Rough figures, taken from calculations and perturbed at random

* 2H-molybdenum(IV) sulfide, pair made of a phosphorus substitutional on sulfur and a phosphorus substitutional on sulfur (PS–PS): approximate HSE (remark: P_S–P_S(-2) has its parts in two layers) Eb (isolated defects minus complex) for P_S[−1] + P_S[−1] ⇌ (P_S–P_S)[−2] -0.16 eV
* 4H-carborundum in P63mc, diffusion of interstitial tin, charge state +2: approximate r²SCAN energy barrier for migration within the (0 0 1) plane 3.5 eV
* rhombohedral LaAlO3 in R-3c, Mg on Al's site next to a vacancy of La: approximate HSE (remark: the host may rearrange around Mg_Al–v_La(0)) (−3/0) thermodynamic transition level above the valence band edge 0.45 eV
* 2H-tungsten(IV) selenide in P63/mmc, pair made of a nitrogen substitutional on selenium and a vacancy on the tungsten sublattice (NSe–VW): approximate HSE Eb (isolated defects minus complex) for Fermi energy at mid-gap -0.34 eV
* diamond-cubic elemental silicon in Fd-3m, diffusion of interstitial sodium, charge state +1: approximate r²SCAN 3D migration energy barrier Em 1.53 eV
* h-boron nitride in P63/mmc, pair made of a beryllium substitutional on boron and a magnesium substitutional on boron (BeB–MgB): approximate HSE (remark: Be_B–Mg_B(0) has rearranged away from the named sites) Eb (isolated defects minus complex) for neutral defects 1.86 eV
* ZB gallium(III) arsenide, pair made of a beryllium substitutional on gallium and gallium on the arsenic site (BeGa–GaAs): approximate HSE (−1/0) thermodynamic transition level below the conduction band edge 0.66 eV
* monoclinic hafnium dioxide in P21/c, pair made of a carbon substitutional on oxygen and an yttrium substitutional on hafnium (CO–YHf): approximate HSE Eb (isolated defects minus complex) for neutral defects 3.58 eV
* zinc-blende boron monoarsenide in F-43m, diffusion of interstitial aluminum, charge state +1: approximate HSE (remark: In r2SCAN a form with the displaced host atom further from the guest, or the host further rearranged, lies up to 0.7 eV below the lowest compact form) 3D migration energy barrier Em 1.16 eV
* hafnon (hafnium orthosilicate), pair made of a vacancy on the oxygen sublattice and a vacancy on the oxygen sublattice (VO–VO): approximate HSE (+1/+2) thermodynamic transition level above the valence band edge 3.77 eV
* monoclinic ordered Hf0.5Zr0.5O2 in Pc, pair made of a fluorine substitutional on oxygen and an yttrium substitutional on hafnium (FO–YHf), ordered mixed crystal: approximate HSE Eb (isolated defects minus complex) for Fermi energy at mid-gap 0.36 eV
* zinc-blende gallium(III) phosphide in F-43m, pair made of a vacancy on the gallium sublattice and a vacancy on the phosphorus sublattice (VGa–VP): approximate HSE (remark: v_Ga can rearrange into a lower defect; v_P can rearrange into a lower defect) Eb (isolated defects minus complex) for V_Ga[0] + V_P[+1] ⇌ (V_Ga–V_P)[+1] 2.45 eV
* wurtzite AlN in P63mc, Sc on Al's site next to Si on Al's site: approximate HSE Eb (isolated defects minus complex) for Sc_Al[0] + Si_Al[−1] ⇌ (Sc_Al–Si_Al)[−1] 0.67 eV
* B1 magnesia, pair made of a lithium substitutional on magnesium and a sodium substitutional on magnesium (LiMg–NaMg): approximate HSE (−1/0) thermodynamic transition level above the valence band edge 0.26 eV
* cubic diamond (carbon), pair made of a substitutional aluminum atom and a substitutional boron atom (AlC–BC): approximate HSE Eb (isolated defects minus complex) for Al_C[+1] + B_C[−1] + h⁺ ⇌ (Al_C–B_C)[+1] 2.71 eV
* low quartz (silicon dioxide), pair made of a boron substitutional on silicon and a nitrogen substitutional on oxygen (BSi–NO): approximate HSE Eb (isolated defects minus complex) for B_Si[0] + N_O[0] ⇌ (B_Si–N_O)[0] 1.22 eV
* wurtzite gallium(III) nitride in P63mc, pair made of a boron substitutional on gallium and a cadmium substitutional on gallium (BGa–CdGa): approximate HSE Eb (isolated defects minus complex) for B_Ga[+1] + Cd_Ga[0] ⇌ (B_Ga–Cd_Ga)[+1] 0.2 eV
* sinoite (disilicon dinitride oxide), pair made of an aluminum substitutional on silicon and a carbon substitutional on nitrogen (AlSi–CN): approximate HSE (remark: the host may rearrange around Al_Si–C_N(+2)) (0/+2) thermodynamic transition level above the valence band edge 1.18 eV
* β-gallia, pair made of a chlorine substitutional on oxygen and a hafnium substitutional on gallium (ClO–HfGa): approximate HSE Eb (isolated defects minus complex) for Cl_O[+1] + Hf_Ga[+1] ⇌ (Cl_O–Hf_Ga)[+2] -0.88 eV
* BeO in P63mc, In migration by the interstitial mechanism, wurtzite, charge +3: approximate r²SCAN (remark: In r2SCAN a form with the displaced host atom further from the guest, or the host further rearranged, lies up to 0.2 eV below the lowest compact form) energy barrier for migration within the (0 0 1) plane 2.43 eV
* bixbyite yttrium(III) oxide, pair made of an aluminum substitutional on yttrium and a silicon substitutional on yttrium (AlY–SiY): approximate HSE (−1/+1) thermodynamic transition level above the valence band edge 4.87 eV
* monoclinic ZrO2 in P21/c, interstitial F next to interstitial H: approximate HSE (remark: F_i–H_i can rearrange into a lower defect; F_i can rearrange into a lower defect) Eb (isolated defects minus complex) for F_i[−1] + H_i[−1] ⇌ (F_i–H_i)[−2] 0.04 eV
* fcc gold in Fm-3m, migration of the Sn_Au–V_Au pair: approximate r²SCAN 3D migration energy barrier Em 0.11 eV
* α-Al2O3 in R-3c, Ga on Al's site next to interstitial Cu: approximate HSE (+2/+3) thermodynamic transition level above the valence band edge 0.7 eV
* zinc-blende gallium(III) antimonide in F-43m, migration of the Zr_Ga–V_Ga pair, charge state -2: approximate HSE energy barrier for migration in at least the [1 2 -1] direction 1.67 eV
* hexagonal lanthanum(III) oxide in P-3m1, diffusion of interstitial copper, charge state +2, unpaired electrons: 1: approximate HSE (remark: The lowest form's or the saddle's largest moves, in the smaller cell and then in HSE06, add up to over 0.8 Å, so HSE06's value is less sure) energy barrier for migration within the (0 0 1) plane 0.69 eV
* monoclinic indium gallium zinc oxide in P2/m, pair made of a hafnium substitutional on indium and a tin substitutional on indium (HfIn–SnIn), ordered mixed crystal: approximate HSE Eb (isolated defects minus complex) for neutral defects 0.44 eV
* zinc-blende ZnS in F-43m, migration of the Ga_Zn–V_Zn pair, charge state -1: approximate r²SCAN 3D migration energy barrier Em 2.1 eV